Estimated by a model fitted to DFT

When the Sn_B substitutional defect directly beside Ti at a site normally held by B in zinc-blende BAs is calculated with estimated HSE06 (remark: shallow levels aren't counted), the transition level above valence band (+2/+1) is 0.67 eV.

When a tellurium atom occupying an oxygen site paired with a sodium interstitial in InGaZnO4 (P2/m) (an ordered alloy) is calculated with ML-predicted HSE06 (remark: shallow levels aren't counted), the +3/+1 charge-state transition energy above the VBM is 0.85 eV.